Al (P6<sub>3</sub>/mmc), single lithium impurity atom; ML-r2SCAN; enthalpy of solution from the pure element -0.10 eV
Na<sub>3</sub>HTi<sub>2</sub>O<sub>6</sub> (C2/m); ML-r2SCAN; conduction-band effective mass 4.0 m_0